Approximate values from a learned model (not first-principles results)

ML-r2SCAN+rVV10 run on MgZr2SnSe6 [R3, rhombohedral] finished: hole mass = 0.68 m_e
ML-r2SCAN+rVV10 run on glassy lanthanum barium oxide (La0.51Ba0.49O1.255) (remark: a learned potential made the glass) finished: density = 5.72 g/cm³
ML-hybrid DFT (HSE06) run on Cs3ReO5 [P3121, trigonal] finished: formation energy = -1.72 eV per atom
ML-r2SCAN+rVV10 with HSE06 band edges run on ScSiSe3 [R-3, rhombohedral], F-on-Se substitution (remark: further charges may be stable) finished: transition level above valence band (0/-1) = 1.77 eV
ML-DFT (r2SCAN) run on glassy aluminum silicon lanthanum oxide (Al0.54Si0.3La0.16O1.65) (remark: a learned potential made the glass) finished: formation energy = -3.18 eV/atom
ML-r2SCAN+rVV10 with HSE06 band edges run on HgIn4P4S [R3m, rhombohedral], Ho-on-Hg substitution, in the growth that favours it most (remark: further charges may be stable) finished: formation energy with Fermi level in mid gap = 1.16 eV
ML-r2SCAN+rVV10 run on (10-1) Sr2ZnI6 surface [C2/m, monoclinic] finished: surface energy = 0.17 J/m²
ML-r2SCAN+rVV10 with HSE06 band edges run on Mg(0001) deposited on Li-terminated LiAlO2(101) finished: electron barrier = 1.74 eV